ML estimates for known or invented materials (not simulated directly)

We ran ML-r²SCAN on potassium beryllium oxalate(101) (#62) and found that its ionization potential is 5.71 eV.